ML-r2SCAN+rVV10 with HSE06 band edges gives hexagonal Ti(10-11)/orthorhombic ZnSiN2(100) (remark: this method failed a lab check) a Schottky barrier Φ_n of 1.92 eV.